Surrogate-model predictions

| Compound | Functional | Remark | Ideal work of separation (W_sep) [J m⁻²] |
|---|---|---|---|
| cubic Ba3SnO(100) on antiperovskite Sr3BiN(100) | ML-r2SCAN+rVV10 | this method failed a lab check: work of separation | 1.06 |